## YSe–ZnSe(110) interface
ML-r2SCAN results
interface energy per unit area: -0.72 J m⁻²

## NbSn₂–Si(111) interface, with segregated Zn
ML-r2SCAN results
interface energy per unit area: 0.92 J m⁻²

## ZrRu–CdZnTe₂(001) interface
ML-r2SCAN results
interface energy per unit area: 0.69 J m⁻²

## YC₂–GaAs(100) interface
ML-r2SCAN results
interface energy per unit area: -0.28 J m⁻²

## Re–Si(111) interface, with segregated As
ML-r2SCAN results
interface energy per unit area: 0.80 J m⁻²

## ZrSi on AlN(0001)
ML-r2SCAN results
interface energy per unit area: 2.27 J m⁻²

## ScCu2Ga on β-Ga2O3(100)
ML-r2SCAN results
interface energy per unit area: -2.31 J m⁻²

## TaB₂–AlGaAs₂(001) interface
ML-r2SCAN results
interface energy per unit area: 1.32 J m⁻²

## Nb on GaAs(001)
ML-r2SCAN results
interface energy per unit area: 0.20 J m⁻²

## Rh₂Ge–ZnTe(110) interface
ML-r2SCAN results
interface energy per unit area: 1.00 J m⁻²

## LaPd₅–GaN(0001) interface
ML-r2SCAN results
interface energy per unit area: 0.91 J m⁻²

## TiIr–ZnSe(001) interface
ML-r2SCAN results
interface energy per unit area: 0.60 J m⁻²

## Cr3Ga on CdZnTe2(110)
ML-r2SCAN results
interface energy per unit area: 1.71 J m⁻²

## Hf₂Si–4H-SiC(0001) interface
ML-r2SCAN results
interface energy per unit area: 1.69 J m⁻²

## Mo₃Ga–SiGe(100) interface
ML-r2SCAN results
interface energy per unit area: 1.27 J m⁻²

## ZrIr3 on c-BN(110)
ML-r2SCAN results
interface energy per unit area: 3.61 J m⁻²